ordered TlBr0.2Cl0.8 (R-3m) by ML-r2SCAN+rVV10 shifted to the HSE06 gap => onset of direct absorption at 10 per μm 3.92 eV
NbTe3F9 (P1) by ML-r2SCAN shifted to the HSE06 gap => onset of direct absorption at 10 per μm 2.18 eV
TbKPo2 (P3m1) by ML-r2SCAN shifted to the HSE06 gap + SOC => onset of direct absorption at 10 per μm 1.98 eV
Ag2BiNpO6 (P21/c) by ML-r2SCAN shifted to the HSE06 gap => onset of direct absorption at 10 per μm 2.41 eV
yttrium bismuth molybdenum oxide (Y2Bi4Mo6O27) (Pbcn) by ML-r2SCAN shifted to the HSE06 gap => onset of direct absorption at 10 per μm 4.82 eV
Ag3PaF7 (Cm) by ML-r2SCAN+U shifted to the HSE06 gap => onset of direct absorption at 10 per μm 2.21 eV
CsKSnTe3 (C2/c) by ML-r2SCAN+rVV10 shifted to the HSE06 gap => onset of direct absorption at 10 per μm 2.22 eV
CoNaGe2O6 (P-31m) by ML-r2SCAN shifted to the HSE06 gap => onset of direct absorption at 10 per μm 5.02 eV
C10H14N2O2S (P-1) by ML-r2SCAN+rVV10 shifted to the HSE06 gap => onset of direct absorption at 10 per μm 4.70 eV
Na3NiCO7P (Pmmn) by ML-r2SCAN+U shifted to the HSE06 gap => onset of direct absorption at 10 per μm 6.46 eV
Sn2InMnRbO7 (C2/m) by ML-r2SCAN+U shifted to the HSE06 gap => onset of direct absorption at 10 per μm 5.07 eV
lead bismuth selenide (Pb3Bi2Se6) (R-3m) by ML-r2SCAN+rVV10 shifted to the HSE06 gap => onset of direct absorption at 10 per μm 1.84 eV
NbAu3Te2S2 (Pccm) by ML-r2SCAN shifted to the HSE06 gap => onset of direct absorption at 10 per μm 2.10 eV
Te3MoO6 (R3) by ML-r2SCAN+U shifted to the HSE06 gap => onset of direct absorption at 10 per μm 2.58 eV
K3LuTa2O8 (C2/m) by ML-r2SCAN shifted to the HSE06 gap => onset of direct absorption at 10 per μm 6.65 eV
C16H15NOS (P1) by ML-r2SCAN+rVV10 shifted to the HSE06 gap => onset of direct absorption at 10 per μm 3.53 eV
sodium uranium chloride (NaUCl5) (C2/c) by ML-r2SCAN+U shifted to the HSE06 gap => onset of direct absorption at 10 per μm 5.08 eV
Cu3KP3O8F6 (C2/c) by ML-r2SCAN shifted to the HSE06 gap => onset of direct absorption at 10 per μm 4.85 eV
C12H20GdN2 (P3m1) by ML-r2SCAN+rVV10 shifted to the HSE06 gap => onset of direct absorption at 10 per μm 3.95 eV
InAtBr2 (C2/m) by ML-r2SCAN+rVV10 shifted to the HSE06 gap => onset of direct absorption at 10 per μm 3.32 eV
yttrium aluminum selenide (YAlSe3) (Ama2) by ML-r2SCAN+rVV10 shifted to the HSE06 gap => onset of direct absorption at 10 per μm 3.53 eV
ordered Tl2ReI1.5Br4.5 (Fm-3m) by ML-r2SCAN+rVV10 shifted to the HSE06 gap => onset of direct absorption at 10 per μm 2.83 eV
magnesium gallium chloride (MgGaCl4) (P-1) by ML-r2SCAN+rVV10 shifted to the HSE06 gap => onset of direct absorption at 10 per μm 5.09 eV
C15H17MgN5O (P2_1) by ML-r2SCAN+rVV10 shifted to the HSE06 gap => onset of direct absorption at 10 per μm 4.35 eV
CoHP2O7 (P21) by ML-r2SCAN+U shifted to the HSE06 gap => onset of direct absorption at 10 per μm 3.12 eV
lanthanum zirconium nitride (LaZr3N5) (C2/m) by ML-r2SCAN shifted to the HSE06 gap => onset of direct absorption at 10 per μm 2.37 eV
(NO)(PF6) (P213) by ML-r2SCAN+rVV10 shifted to the HSE06 gap => onset of direct absorption at 10 per μm 4.95 eV
Ag5Co2Mg2O2F17 (P2) by ML-r2SCAN shifted to the HSE06 gap => onset of direct absorption at 10 per μm 1.65 eV
RbK2CsI4 (P2/m) by ML-r2SCAN+rVV10 shifted to the HSE06 gap => onset of direct absorption at 10 per μm 5.66 eV
C10H16BrNO4 (P2_1/m) by ML-r2SCAN+rVV10 shifted to the HSE06 gap => onset of direct absorption at 10 per μm 5.42 eV
HgLi2SiSe4 (I-42m) by ML-r2SCAN+rVV10 shifted to the HSE06 gap => onset of direct absorption at 10 per μm 3.12 eV
KCaP (P4/nmm) by ML-r2SCAN+rVV10 shifted to the HSE06 gap => onset of direct absorption at 10 per μm 3.12 eV